Approximate values: calculated results with some random noise added.

System: the Hf_Zr–Y_Zr pair in monoclinic ZrO2; functional: approximate r2SCAN; lowest energy found relative to the nearest pair (charge -1, 4.56 Å apart): about -0.1 eV.
Checked the approximate r2SCAN with HSE06 band edges hole barrier for Ta2Ni on GaN(0001) (remark: this method failed its lab check) and got about 2.3 eV.
As for Bi replacing As or P at the interface of In0.5Ga0.5P grown on GaAs(001) (areal density 1.56 × 10¹⁴ cm⁻²), the shift of the band offsets (In0.5Ga0.5P less GaAs) with approximate HSE06 comes out at about 0.0 eV.
With the approximate r2SCAN functional, the unrelaxed work of separation for amorphous alumina with a largely disordered Re3Ca metal gate, with 4.5 O/nm² at the interface (remark: a learned potential made the glass) works out to about 2.5 J/m².
The entry for Mg_i diffusion in WSe2 (P6_3/mmc, bulk 2H, +2 charge state) records the approximate r2SCAN migration barrier (within the (0 0 1) plane) as about 0.3 eV.
Method: approximate r2SCAN; property: migration barrier (in all three dimensions); structure: Mo_i diffusion in GaAs (F-43m, zinc-blende, neutral) (remark: If the spin changes on the way, to 4 unpaired electrons, the barrier in r2SCAN could be as low as 1.26 eV; If the spin changes on the way, to 4 unpaired electrons, the barrier in HSE06 could be as low as 1.27 eV; If the spin changes on the way, to 2 unpaired electrons, the barrier in r2SCAN in the smaller cell could be as low as 1.69 eV); value: about 2.54 eV.
For the Mn_Ga–Zn_Ga pair in wurtzite GaN, the transition level above valence band (-1/-2) expected from approximate HSE06 is about 1.48 eV.
